Surrogate-model predictions

Formula  Space group  System  Functional  Migration barrier [eV]
SiC  F-43m  F migration by the vacancy mechanism, 3C, on Si's site, paired with a vacancy of Si, charge +1  ML-r²SCAN  6.76